Surrogate-model predictions

Formula & Theory & Remark & Result \\
\hline
P63/mmc TaS2(0001) on R-3m B6P(0001) & ML-estimated r²SCAN+rVV10 & this method failed a lab check: work of separation & work of interfacial separation 2.14 J/m² \\
Pm-3m LaCd(100) on P42/mnm RuO2(110) & ML-estimated r²SCAN+rVV10 & - & work of interfacial separation 4.55 J/m² \\
Fm-3m Rh(100) on I-4 Cu2ZnSnS4(100) & ML-estimated r²SCAN+rVV10 & this method failed a lab check: work of separation & work of interfacial separation 2.87 J/m² \\
lead(001) on an YLF(101) substrate & ML-estimated r²SCAN+rVV10 & this method failed a lab check: a work of adhesion's change between two substrates & work of separation (WoS) 0.26 J/m² \\
Fd$\bar{3}$m ZrMo$_2$(110)/Fm$\bar{3}$m hafnium dodecaboride (100) stack & ML-estimated r²SCAN+rVV10 & - & work of interfacial separation 5.22 J/m² \\
lead(001) on a zirconium nitride (001) substrate & ML-estimated r²SCAN+rVV10 & this method has passed no lab check, and failed one on pairs that react & work of separation (WoS) 1.18 J/m² \\
aluminum(111) on a WC-terminated ditungsten carbide (110) substrate & ML-estimated r²SCAN+rVV10 & this method has passed no lab check, and failed one on pairs that react & work of separation (WoS) 3.42 J/m² \\
cerium(001) on a Pb-terminated lead titanate (100) substrate & ML-estimated r²SCAN+rVV10 & this method failed a lab check: a work of adhesion's change between two substrates & work of separation (WoS) 1.51 J/m² \\
Pm$\bar{3}$m PdCu$_3$(100)/Pa$\bar{3}$ copper disulfide (100) stack & ML-estimated r²SCAN+rVV10 & - & work of interfacial separation 1.93 J/m² \\
Pm$\bar{3}$n trimolybdenum silicide (100)/P6$_3$/m Ti$_3$Se$_4$(11$\bar{2}$0) stack & ML-estimated r²SCAN+rVV10 & - & work of interfacial separation 1.87 J/m² \\
Pnnm osmium diantimonide (010)/P4$_2$/mnm magnesium fluoride (110) stack & ML-estimated r²SCAN+rVV10 & - & work of interfacial separation 0.35 J/m² \\
P4/mmm TaRu(101)/R$\bar{3}$m PdCoO$_2$(0001) stack & ML-estimated r²SCAN+rVV10 & - & work of interfacial separation 5.68 J/m² \\
I$\bar{4}$ Ti$_3$Ge(101)/Pm$\bar{3}$m BaNbO$_3$(111) stack & ML-estimated r²SCAN+rVV10 & - & work of interfacial separation 2.66 J/m² \\
Pnnm copper diselenide (001)/P6$_3$/mmc Ti$_2$AlN(0001) stack & ML-estimated r²SCAN+rVV10 & - & work of interfacial separation 4.25 J/m² \\
Pd(001) on Ti2N(110) (anti-rutile structure) & ML-estimated r²SCAN+rVV10 & this method has passed no lab check, and failed one on pairs that react & work of separation (WoS) 4.49 J/m² \\
Fm-3m ZrN(100) on R32 Ni3Se2(10-11) & ML-estimated r²SCAN+rVV10 & - & work of interfacial separation 1.62 J/m² \\
Fm$\bar{3}$m diiridium phosphide (100)/I4$_1$/amd molybdenum monoboride (001) stack & ML-estimated r²SCAN+rVV10 & - & work of interfacial separation 5.69 J/m² \\
I4/mmm Ca$_4$P$_2$O(101)/C2/c zinc metasilicate (100) stack & ML-estimated r²SCAN+rVV10 & - & work of interfacial separation 1.88 J/m² \\
P2$_1$3 PtAl(110)/Fm$\bar{3}$m thorium(100) stack & ML-estimated r²SCAN+rVV10 & - & work of interfacial separation 3.57 J/m² \\
F$\bar{4}$3m gallium antimonide (110)/Fm$\bar{3}$m cesium hexachloroplumbate(IV) (110) stack & ML-estimated r²SCAN+rVV10 & - & work of interfacial separation 0.74 J/m² \\
P4/mbm V$_3$B$_2$(100)/Cmcm vanadium monoboride (010) stack & ML-estimated r²SCAN+rVV10 & - & work of interfacial separation 6.79 J/m² \\
P6$_3$/mmc chromium antimonide (0001)/Pm$\bar{3}$m HoTl(100) stack & ML-estimated r²SCAN+rVV10 & - & work of interfacial separation 2.53 J/m² \\
I4/mmm NbGa$_3$(001)/Fdd2 Y$_3$Ge$_5$(011) stack & ML-estimated r²SCAN+rVV10 & - & work of interfacial separation 2.16 J/m² \\
I4/mmm VNi$_3$(112)/Pnma BaCu$_2$Se$_2$(101) stack & ML-estimated r²SCAN+rVV10 & this method failed a lab check: work of separation & work of interfacial separation 2.24 J/m² \\
I4/mcm pentamolybdenum trisilicide (101)/Fd$\bar{3}$m HfW$_2$(111) stack & ML-estimated r²SCAN+rVV10 & - & work of interfacial separation 5.53 J/m² \\
P$\bar{6}$2m tantalum nitride (10$\bar{1}$1)/Fd$\bar{3}$m magnesium scandium sulfide (100) stack & ML-estimated r²SCAN+rVV10 & this method failed a lab check: work of separation & work of interfacial separation 1.69 J/m² \\
Pnma lead bromide (001)/Fm$\bar{3}$m sodium sulfide (111) stack & ML-estimated r²SCAN+rVV10 & - & work of interfacial separation 0.47 J/m² \\
Fm-3m Al(110) on I4/mcm KN3(001) & ML-estimated r²SCAN+rVV10 & this method failed a lab check: work of separation & work of interfacial separation 0.32 J/m² \\
R$\bar{3}$m PtTe(0001)/Cmcm nickel monoboride (010) stack & ML-estimated r²SCAN+rVV10 & - & work of interfacial separation 1.19 J/m² \\
gallium(010) on a strontium molybdate (112) substrate & ML-estimated r²SCAN+rVV10 & this method failed a lab check: a work of adhesion's change between two substrates & work of separation (WoS) 0.66 J/m² \\
Pm$\bar{3}$m potassium tantalate (110)/Pnnm ruthenium diantimonide (110) stack & ML-estimated r²SCAN+rVV10 & - & work of interfacial separation 0.63 J/m² \\
Fd$\bar{3}$m LiGa(110)/Cmcm potassium cuprate(III) (110) stack & ML-estimated r²SCAN+rVV10 & this method failed a lab check: work of separation & work of interfacial separation 1.49 J/m² \\